# Predictions of a model fitted to DFT for materials that may not exist (not simulated directly)

When the (001) surface of Ta3W2Mo (P4/mmm) is calculated with ML-RPBE, the oxygen adsorption energy calculated with the RPBE functional is -2.1 eV.
When the (20-1) surface of NiSn5PdRh5 (Cm) is calculated with ML-r2SCAN, the energy of hydrogen adsorption with the regularized-restored SCAN (r²SCAN) functional is -0.6 eV.
When the (001) surface of CuAl3TeS4 (C2) is calculated with ML-RPBE, the chlorine adsorption energy calculated with the RPBE functional is -0.5 eV.
When the (101) surface of VB (vanadium monoboride) (I41/amd) is calculated with ML-RPBE, the hydrogen adsorption energy calculated with the RPBE functional is -0.7 eV.
We ran ML-RPBE on the (100) surface of TlSc3Te4 (I4/mmm) and found that its nitrogen adsorption energy calculated with the RPBE functional is 0.2 eV.
When the (010) surface of Y2Cu2Au (Cmmm) is calculated with an ML model of the study of adsorption in HSE06+D4 (starting from r2SCAN's structures), the OH adsorption energy (HSE06+D4) is -2.1 eV.
When the (001) surface of ZrMnFeP2 (I-4m2) is calculated with an ML model of the study of adsorption in HSE06+D4 (starting from r2SCAN's structures), the NH3 adsorption energy (HSE06+D4) is -1.2 eV.
We ran an ML model of the study of adsorption in HSE06+D4 (starting from r2SCAN's structures) on the (001) surface of TmAl3C3 (Pm) and found that its energy change on hydrogen adsorption using the HSE06 hybrid functional with Grimme's D4 dispersion is -0.9 eV.
When the (100) surface of ScRh2Al3 (Cmcm) is calculated with an ML model of the study of adsorption in HSE06+D4 (starting from r2SCAN's structures), the OH adsorption energy (HSE06+D4) is -2.0 eV.
We ran ML-r2SCAN on the (102) surface of Ca4AuSb2 (I-42d) and found that its energy of oxygen adsorption with the regularized-restored SCAN (r²SCAN) functional is -1.9 eV.
We ran an ML model of the study of adsorption in HSE06 (starting from r2SCAN+rVV10's structures) on the (0001) surface of Li4BaAs2 (R-3m) and found that its hybrid-DFT (HSE06) adsorption energy for *H is 1.0 eV.
We ran ML-RPBE on the (0001) surface of NaAlP (P-3m1) and found that its sulfur adsorption energy calculated with the RPBE functional is -1.0 eV.